Task: estimate the ML-r²SCAN result for LaIr2P2 (I4/mmm).
Answer: lowest principal unscreened plasma frequency 3.9 eV

Q: What does ML-r²SCAN give for Fe4CuPt (P4/mmm)?
A: The fraction of incident sunlight absorbed by an opaque specimen is 34 %.